compound  symmetry  functional  bandwidth of hyperbolic dispersion [eV]
Mg4PdAl  I4/mcm  ML-r²SCAN  0.000